# Approximate values from a learned model for possibly hypothetical materials

Calculations on Ca2ZnGa2Ni2Ir2Pd [Pmm2] with ML-r2SCAN yield a plasma energy of 3.64 eV.
Calculations on a Nb5Si3/BP(110) Schottky contact with ML-r2SCAN yield an interfacial energy per unit area (γ_int) of 1.90 J/m^2.
With ML-r2SCAN+rVV10 with HSE06 band edges, we obtain for P63/m Si3N4(10-10)/Fm-3m CaO(100) a VBM of Si3N4 relative to CaO of 1.27 eV.
Calculations on a vanadium antisite on the bismuth site in BiVO4 [I41/a] (in the growth limit that most favours this defect) with ML-r2SCAN with HSE06 band edges (remark: further charges may be stable) yield an energy of defect formation with the Fermi level at the gap centre of 1.85 eV.
With ML-r2SCAN, we obtain for NaLi2PO4·Li2O [Pna21] a total (electronic + ionic) dielectric constant of 6.7.
Calculations on Pnnm In4Se3(010)/F-43m HoNiSb(100) with ML-r2SCAN+rVV10 with HSE06 band edges (remark: 4f levels left out) yield a VBM of In4Se3 relative to HoNiSb of -0.48 eV.
Calculations on a missing phosphorus atom in BaMgPF [P4/nmm] with ML-DD-RSH-CAM (remark: further charges may be stable) yield a (1+/0) thermodynamic transition level above the valence band edge of 2.57 eV.
Calculations on a neutral missing iron atom in FeIr3 [Pm-3m] (Fe-rich) with ML-r2SCAN yield a defect formation enthalpy ΔHf of 2.37 eV.
With ML-r2SCAN+U, we obtain for AgFe3O6 [Ia-3] a bulk modulus B of 178 GPa.
With ML-r2SCAN+rVV10, we obtain for BaTaOx glass (Ba:Ta = 54:46) (remark: a learned potential made the glass) a formation energy per atom of -3.22 eV/atom.
With ML-r2SCAN-L, we obtain for IrTl [P6/mmm] a formation energy per atom of 0.20 eV/atom.
Calculations on glassy Ti0.57Ge0.43O2 with ML-r2SCAN+rVV10 (remark: a learned potential made the glass) yield a mass density (ρ) of 3.91 g/cm^3.
Calculations on Pm-3m TmAu(110) deposited on P213 RuSi(100) with ML-r2SCAN+rVV10 with HSE06 band edges (remark: this method failed a lab check; 4f levels left out) yield an n-type SBH of 0.43 eV.
Calculations on the (211) surface of LiMgPt2 [Fm-3m] with ML-r2SCAN yield a work function of 3.93 eV.
With ML-r2SCAN, we obtain for CaPr2Sc4Al6Pb2O23 [C2/m] (at 300 K) a lattice thermal conductivity κl in the absence of isotopic disorder of 3.9 W m-1 K-1.
With ML-r2SCAN with hybrid band edges, we obtain for the interface between a-Hf0.8Dy0.2O1.9 and 4H-SiC (remark: a learned potential made the glass; this method failed a lab check; 4f levels left out) a CBM of Hf0.8Dy0.2O1.9 relative to 4H-SiC of 0.73 eV.
With ML-r2SCAN, we obtain for a neutral missing silicon atom in SrGeSi2O7 [Cmcm] (Si-rich) a defect formation enthalpy ΔHf of 13.20 eV.
Calculations on a nickel antisite on the sulfur site in NiScAlS4 [Imma] with ML-r2SCAN+rVV10 with HSE06 band edges (remark: further charges may be stable) yield a (0/1−) thermodynamic transition level above the valence band edge of 1.57 eV.
Calculations on amorphous Si88Ti12 oxynitride with 15% N with ML-r2SCAN (remark: a learned potential made the glass) yield a predicted band gap Eg including band-tail states of 2.37 eV.
Calculations on Fm-3m MgSe(100) on P-3m1 PtS2(0001) with ML-r2SCAN+rVV10 (remark: this method failed a lab check) yield an interfacial work of separation of 0.36 J/m^2.
With ML-r2SCAN+rVV10, we obtain for Ge5H5CuZrN3O [C2/c] a bulk modulus B of 27.6 GPa.
With ML-HSE06, we obtain for a missing selenium atom in In7BSe20 [Cm] (remark: further charges may be stable) a (1+/0) thermodynamic transition level above the valence band edge of 0.33 eV.
With ML-r2SCAN, we obtain for AgVSe2 [C2/m] a formation energy per atom of -0.64 eV/atom.
Calculations on the Nb–Pt antisite pair in Nb2Pt3 [Immm] (charge: 0) with ML-r2SCAN yield a formation energy of a close antisite pair of 1.37 eV.
With ML-r2SCAN+rVV10 with HSE06 band edges, we obtain for P63/mmc Pt2B(0001) deposited on F-43m BAs(111)B (remark: this method failed a lab check) an n-type SBH of 1.51 eV.
With ML-r2SCAN+rVV10, we obtain for amorphous Ge38Al11Sc24Se27 (remark: a learned potential made the glass) a mass density (ρ) of 4.46 g/cm^3.
With ML-vdW-DF-cx, we obtain for InGeSe [R-3m] a predicted electronic band gap of 0.00 eV.
With ML-r2SCAN, we obtain for PbPtO2 [Imma] (remark: without LO-TO splitting) a highest phonon wavenumber at q = 0 (without LO–TO splitting) of 643 cm-1.
With ML-HSE06 + SOC, we obtain for Al0.5625Ga0.4375As0.3125Sb0.6875/InAs, pseudomorphic on GaSb(001) (remark: this method failed a lab check) a VBM of Al0.5625Ga0.4375As0.3125Sb0.6875 relative to InAs of 0.28 eV.
Calculations on BaSr3Sc4O10 [Pmma] with ML-HSE06 yield a predicted electronic band gap of 4.38 eV.
Calculations on a dilute Ba solute in Cr [Im-3m] with ML-r2SCAN yield an impurity solution energy relative to its pure element of 6.54 eV.
Calculations on Al0.4375Ga0.5625As/In0.1875Al0.8125As0.4375P0.5625, pseudomorphic on GaAs(001) with ML-HSE06 + SOC (remark: this method failed a lab check) yield a CBM of In0.1875Al0.8125As0.4375P0.5625 relative to Al0.4375Ga0.5625As of -0.35 eV.